Estimated by a model fitted to DFT

P63/mmc Ru(0001) on Pnma PdSi(101); ML-estimated r2SCAN+rVV10; ideal work of separation 3.7 J/m^2
P21/m TaS3(10-1) on Pnma HfSi(001); ML-estimated r2SCAN+rVV10; ideal work of separation 0.9 J/m^2
Im-3m Na(110) on Pm-3m HfRu(111); ML-estimated r2SCAN+rVV10; ideal work of separation 1.5 J/m^2
Xe(111) covered by MoSe2(0001); ML-estimated r2SCAN+rVV10; ideal work of separation 0.2 J/m^2
CuInTe2(001) covered by FeSi(100); ML-estimated r2SCAN+rVV10; ideal work of separation 1.8 J/m^2
CaF2(110) covered by NdCd(110); ML-estimated r2SCAN+rVV10 (remark: this method failed a lab check: work of separation); ideal work of separation 1.2 J/m^2
TiO2(112) (I41/amd) covered by AlGaAs2(112) [zincblende (110)]; ML-estimated r2SCAN+rVV10; ideal work of separation 0.6 J/m^2
Bi(0001)–C54-structured TiSi2(010) interface; ML-estimated r2SCAN+rVV10 (remark: this method has passed no lab check, and failed one on pairs that react); ideal work of separation 0.9 J/m^2
AuSn(10-11) covered by Ti2GaN(10-10); ML-estimated r2SCAN+rVV10; ideal work of separation 1.7 J/m^2
ThCu2P2(10-11) covered by NdCd(100); ML-estimated r2SCAN+rVV10 (remark: this method failed a lab check: work of separation); ideal work of separation 2.1 J/m^2
Ni3P(110) covered by PtIn2(110); ML-estimated r2SCAN+rVV10; ideal work of separation 2.1 J/m^2
AuSn(10-10) covered by YGe(111); ML-estimated r2SCAN+rVV10; ideal work of separation 1.6 J/m^2
AcOBr(001) covered by BaO(100); ML-estimated r2SCAN+rVV10; ideal work of separation 0.2 J/m^2
Cmc21 K2Se3(110) on R-3m SnSb2Te4(0001); ML-estimated r2SCAN+rVV10; ideal work of separation 0.2 J/m^2
Pm-3m CsCl(110) on I-4 ZnGa2Te4(100); ML-estimated r2SCAN+rVV10; ideal work of separation 0.2 J/m^2
F-43m CdS(100) on Fm-3m LiF(100); ML-estimated r2SCAN+rVV10; ideal work of separation 0.4 J/m^2
Pm-3m TiTc(111) on Fm-3m TaC(100); ML-estimated r2SCAN+rVV10; ideal work of separation 3.6 J/m^2
I-4 Ni3P(100) on I4/mmm TaNi2(112); ML-estimated r2SCAN+rVV10; ideal work of separation 4.9 J/m^2
P-3m1 Ce2N2Se(01-11) on Pnma YF3(111); ML-estimated r2SCAN+rVV10; ideal work of separation 1.2 J/m^2
Bi(0001) covered by CaAg(010); ML-estimated r2SCAN+rVV10; ideal work of separation 1.1 J/m^2
TmTl(111) covered by Hf3Al3C5(0001); ML-estimated r2SCAN+rVV10; ideal work of separation 2.4 J/m^2
Pm-3m LuPd(100) on Fm-3m Li2S(111); ML-estimated r2SCAN+rVV10 (remark: this method failed a lab check: work of separation); ideal work of separation 0.9 J/m^2
MgWO4(110) covered by Cu6Sn5(100); ML-estimated r2SCAN+rVV10 (remark: this method failed a lab check: work of separation); ideal work of separation 0.6 J/m^2
P21/m TiS3(001) on Fm-3m Na2Se(111); ML-estimated r2SCAN+rVV10; ideal work of separation 0.3 J/m^2